A fitted model's guesses for known or invented materials (not first-principles results)

ordered ZnTe0.5Se0.25S0.25 (I-42m), neutral V_Zn defect, Zn-rich by ML-r²SCAN+rVV10 => formation energy E_f 2.80 eV
tetragonal Ba2ZrO4(001) on orthorhombic Zn2SnO4(001) [spinel (100)] by ML-r²SCAN+rVV10 with HSE06 band edges => ΔEv (Ba2ZrO4 relative to Zn2SnO4) -0.08 eV
double-layer SbOI2 by ML-r²SCAN+rVV10 (remark: this method failed a lab check) => work of separation W_sep 0.242 J/m^2
TmNiIn4 (Cmcm), (100) surface by ML-r2SCAN meta-GGA => work function Φ 4.20 eV
Ac3SbP2 (Immm) by ML-HSE06 hybrid DFT => estimated bandgap energy 0.06 eV
CaZn2Sb2 (P-3m1), Ge_Sb defect by ML-HSE06 hybrid DFT (remark: further charges may be stable) => (0/−) thermodynamic transition level above the valence band edge 0.00 eV
Fe6In2C (Fm-3m) by ML-r²SCAN, quasi-harmonic to first order => average linear CTE at 300 K (r2SCAN) 13.6 10⁻⁶/K
CuMg2InS4 (I-42m), Cu_Mg defect by ML-r²SCAN with HSE06 band edges (remark: further charges may be stable) => (0/−) thermodynamic transition level above the valence band edge 1.18 eV
ordered In1.5Ga0.5O3 (R-3), Ce_In defect by ML-r²SCAN with HSE06 band edges (remark: further charges may be stable) => (+/0) thermodynamic transition level above the valence band edge 2.43 eV
NiSi2 on GaSb(110) by ML-r2SCAN meta-GGA => specific interfacial energy 0.88 J/m^2
Mo3S7 (P-1), neutral S vacancy, S-rich by ML-r²SCAN+rVV10 => formation energy E_f 2.18 eV
I4/mcm Ta2B(001) on Cmc21 MoP2(010) by ML-r²SCAN+rVV10 (remark: this method failed a lab check) => W_sep 3.80 J/m^2
hexagonal V2AlC(0001)/hexagonal Ti(0001) by ML-r²SCAN+rVV10 (remark: this method failed a lab check) => W_sep 5.14 J/m^2
(Ba,Ti)Ox-inserted amorphous SiO2/HfO2 (inserted cations: 75% Ba, 25% Ti) by ML-r2SCAN meta-GGA (remark: a learned potential made the glass; this method failed a lab check; the HfO2 is largely crystalline) => Vth change -1.120 V
Ta3W4Mo (P4/mmm), (111) surface by an ML model of the study of adsorption in HSE06+D4 (starting from r²SCAN's structures) => energy of adsorption of CH3 from the D4-corrected HSE06 hybrid functional -0.33 eV
BaCa4Cu8Si6 (Cmcm) by ML-r2SCAN meta-GGA => estimated bandgap energy 0.00 eV